Within ML-r2SCAN meta-GGA, Cu3NiTa2P4 (space group P-4m2, #115) is found to have a universal elastic anisotropy (A_U) of 0.3.
WRh4ReTiSc (space group Cmcm, #63) was studied in ML-r2SCAN meta-GGA, where its Fermi-level density of states equals 0.6 per eV per atom.
HgPuP2O8 (space group C2/m, #12) was studied in ML-r2SCAN shifted to the HSE06 gap, where its optical anisotropy Δn in the long-wavelength limit equals 0.10.
Within ML-r2SCAN+rVV10, As28Te52Se20 glass (at.%) (remark: a learned potential made the glass) is found to have an average coordination number Z of 2.